Estimated by a model fitted to DFT

crystal & method & remark & work of separation [J/m²] \\
\hline
I41/a BaMoO4(101) covered by P63/mmc Hf3Al3C5(0001) & estimated r²SCAN+rVV10 & this method failed a lab check: work of separation & 1.5 \\